Estimates for ideal, clean interfaces

| crystal | method | remark | interfacial work of separation [J/m2] |
|---|---|---|---|
| PdCoO2(0001)/Ag2SO4(001) junction | ML-r²SCAN+rVV10 | this method failed a lab check: work of separation | 1.93 |
| Th(111)/SrGd2O4(100) junction | ML-r²SCAN+rVV10 | this method failed a lab check: work of separation | 1.38 |
| Pm-3m MgAu(111) on Cmcm NbB(010) | ML-r²SCAN+rVV10 | - | 3 |
| La2Hf2O7(110)/K3AuO(110) junction | ML-r²SCAN+rVV10 | - | 0.94 |
| P-6m2 LiPd(0001) on R-3m Ca2PI(10-14) | ML-r²SCAN+rVV10 | this method failed a lab check: work of separation | 1.3 |
| Y(0001) deposited on zircon-type ZrSiO4(100) | ML-r²SCAN+rVV10 | this method failed a lab check: a work of adhesion's change between two substrates | 1.91 |
| β-Co(111)/RuAl(100) junction | ML-r²SCAN+rVV10 | - | 4.58 |
| Mo3Si(100)/PtIn2(110) junction | ML-r²SCAN+rVV10 | - | 2.83 |
| Ta2C(0001)/Pd3Sn(111) junction | ML-r²SCAN+rVV10 | - | 4.29 |
| NbB(010)/MgSiN2(100) junction | ML-r²SCAN+rVV10 | this method failed a lab check: work of separation | 2.76 |
| Ba2Nb5O9(001)/Cu3NbSe4(100) junction | ML-r²SCAN+rVV10 | this method failed a lab check: work of separation | 1.47 |
| Fm-3m Au(100) on P6/mmm ThNi2(0001) | ML-r²SCAN+rVV10 | - | 3.24 |
| Zr(10-10)/HfSiO4(110) junction | ML-r²SCAN+rVV10 | this method failed a lab check: work of separation | 1.69 |
| P6/mmm TaB2(10-11) on P-3m1 TiSe2(0001) | ML-r²SCAN+rVV10 | - | 0.68 |
| AlP(100)/BaSrTi2O6(100) [perovskite (110)] junction | ML-r²SCAN+rVV10 | - | 1.42 |
| Mg2Sn(111)/SrSi6N8(010) junction | ML-r²SCAN+rVV10 | - | 1.15 |
| YbHg(100)/RuS2(100) junction | ML-r²SCAN+rVV10 | this method failed a lab check: work of separation | 2.41 |
| monoclinic MoTe2(001)/Rh(111) junction | ML-r²SCAN+rVV10 | - | 1.76 |
| MnPd(101)/MgSiN2(100) junction | ML-r²SCAN+rVV10 | this method failed a lab check: work of separation | 2.13 |
| Rh(111)/MgAl2O4(100) junction | ML-r²SCAN+rVV10 | this method failed a lab check: work of separation | 1.56 |
| TiTc(111)/TlErS2(0001) junction | ML-r²SCAN+rVV10 | this method failed a lab check: work of separation | 1.53 |
| Fm-3m Ag(110) on P42/mnm MnF2(100) | ML-r²SCAN+rVV10 | this method failed a lab check: work of separation | 0.54 |
| β-Co(111)/Mg(10-11) junction | ML-r²SCAN+rVV10 | - | 2.72 |
| CuPd(110) on TaN-ended TaN(0001) (ε-TaN structure) | ML-r²SCAN+rVV10 | this method has passed no lab check, and failed one on pairs that react | 2.33 |